Within an ML model of a dielectric-dependent hybrid with spin–orbit coupling, the junction between Ba₀.₅Sr₀.₅TiO₃ and SrHf₀.₇₅Sn₀.₂₅O₃, (001) orientation, at the in-plane lattice constant of SrTiO₃ (remark: this method failed a lab check) is found to have a conduction band step from Ba₀.₅Sr₀.₅TiO₃ to SrHf₀.₇₅Sn₀.₂₅O₃ of 2.59 eV.